Neural-network predictions for possibly hypothetical materials.

[ML-r2SCAN+rVV10] orthorhombic ordered Mg0.5Cd0.5Se in Pmn2_1 (remark: without LO-TO splitting): ω_max(Γ) = 297 cm^-1
[ML-r2SCAN+rVV10] monoclinic Cs3Ga9S12Sc2Se9 in C2/m (remark: without LO-TO splitting): ω_max(Γ) = 440 cm^-1
[ML-r2SCANh] rhombohedral Ba2O6PrSb in R-3 (remark: without LO-TO splitting): ω_max(Γ) = 747 cm^-1
[ML-DFT-r2SCAN] orthorhombic thallium copper fluoride Tl3Cu2F7 in Pnma (remark: without LO-TO splitting): ω_max(Γ) = 486 cm^-1
[ML-r2SCAN+U] Pr2Ga3WO10 in I-4m2 (remark: without LO-TO splitting): ω_max(Γ) = 805 cm^-1
[ML-DFT-r2SCAN] GaNb3N6 in P21/m (remark: without LO-TO splitting): ω_max(Γ) = 839 cm^-1
[ML-DFT-r2SCAN] tetragonal lanthanum copper arsenide LaCu2As2 in I4/mmm (remark: without LO-TO splitting): ω_max(Γ) = 209 cm^-1
[ML-r2SCAN+U] monoclinic titanium ruthenium oxide TiRu3O6 in P2_1/c (remark: without LO-TO splitting): ω_max(Γ) = 684 cm^-1